According to ML-r2SCAN, Cu₂InNbO₆ (space group No. 14) (remark: without LO-TO splitting) has a highest zone-center phonon frequency of 774 cm-1.
At the ML-r2SCAN level, Sr₂GeO₄ (space group No. 55) (remark: without LO-TO splitting) shows a highest zone-center phonon frequency of 624 cm-1.
At the ML-r2SCAN level, Rb₃(SeO₄)F (space group No. 12) (remark: without LO-TO splitting) shows a highest zone-center phonon frequency of 857 cm-1.
At the ML-r2SCAN level, CuHg₂AlS₄ (space group No. 82) (remark: without LO-TO splitting) shows a highest zone-center phonon frequency of 425 cm-1.
According to ML-r2SCAN, La₂Cu₂Ag (space group No. 127) (remark: without LO-TO splitting) has a highest zone-center phonon frequency of 157 cm-1.
According to ML-r2SCAN, C₈H₅BrO₄ (space group No. 2) (remark: without LO-TO splitting) has a highest zone-center phonon frequency of 3178 cm-1.
At the ML-r2SCAN+U level, LuTaO₄ (space group No. 197) (remark: without LO-TO splitting) shows a highest zone-center phonon frequency of 842 cm-1.
At the ML-r2SCANh level, SrMn₂O₃ (space group No. 12) (remark: without LO-TO splitting) shows a highest zone-center phonon frequency of 501 cm-1.
According to ML-r2SCANh, TaAsO₄ (space group No. 15) (remark: without LO-TO splitting) has a highest zone-center phonon frequency of 921 cm-1.
According to ML-r2SCAN, AgCuPd2F8 (space group P-1) (remark: without LO-TO splitting) has a highest zone-center phonon frequency of 510 cm-1.
At the ML-r2SCAN level, GdDyZrO₅ (space group No. 15) (remark: without LO-TO splitting) shows a highest zone-center phonon frequency of 730 cm-1.
According to ML-r2SCAN+U, CuBeNiF₆ (space group No. 163) (remark: without LO-TO splitting) has a highest zone-center phonon frequency of 719 cm-1.